Predictions of a model fitted to DFT for materials that may not exist (not calculations):

With ML-r²SCAN, we obtain for Ta3MnAg3Ge12Ir3 (R-3m) a reflectance at the dip minimum of 49.9 %. Calculations on La6P2SeO3 (P21/m) with ML-r²SCAN+rVV10 yield a reflectance at the dip minimum of 11.1 %. With ML-r²SCAN, we obtain for YSbPPdN2 (Pnma) a reflectance at the dip minimum of 27.0 %. With ML-r²SCAN, we obtain for Y₁₂Ti₄Nb₃Al₃B₆ (P4/mmm) a reflectance at the dip minimum of 45.5 %. With ML-r²SCAN, we obtain for ScCoPtAl (F4̄3m) a reflectance at the dip minimum of 42.2 %. With ML-r²SCAN, we obtain for YAgAs₂ (P4/nmm) a reflectance at the dip minimum of 38.5 %. Calculations on Mo₁₂Co₁₇ (R3m) with ML-r²SCAN yield a reflectance at the dip minimum of 59.7 %. Calculations on Ba₂PdGa₃Al₄ (P4̄m2) with ML-r²SCAN yield a reflectance at the dip minimum of 52.9 %. With ML-r²SCAN, we obtain for Sc₂Au₂Ru (P4/mbm) a reflectance at the dip minimum of 49.1 %. Calculations on ScFe₂Sn (Fm3̄m) with ML-r²SCAN yield a reflectance at the dip minimum of 38.2 %. With ML-r²SCAN, we obtain for Sc₆Pd₅Ir (Immm) a reflectance at the dip minimum of 22.2 %. Calculations on Mg3U2In16Rh11 (P-3m1) with ML-r²SCAN yield a reflectance at the dip minimum of 45.3 %. With ML-r²SCAN, we obtain for NiIrSr (Pnma) a reflectance at the dip minimum of 46.9 %. Calculations on Ca₄ZrNi₅ (P4/mmm) with ML-r²SCAN yield a reflectance at the dip minimum of 41.1 %. With ML-r²SCAN, we obtain for Lu₅Ge₃Ba (P6₃/mcm) a reflectance at the dip minimum of 42.3 %. With ML-r²SCAN, we obtain for BaPd₆In₁₂ (R3̄m) a reflectance at the dip minimum of 62.9 %.